These calculated values have been blurred a little, so none is exact

| formula | system | theory | remark | result |
|---|---|---|---|---|
| 4H-silicon carbide | substitutional chlorine impurity at the carbon site paired with a substitutional vanadium impurity at the silicon site | approximate HSE | Cl_C–vanadium_Si(+4) may not be converged; at or just beyond a band edge in HSE06 | (4+/3+) level's depth below the conduction band minimum 3.75 eV |
| monoclinic gallium oxide | carbon-lithium pair (C_O–Li_i) | approximate HSE | - | binding energy Eb (C_O^{2-} + Li_i^{+} ⇌ (C_O-Li_i)^{-}, positive means attraction) 1.26 eV |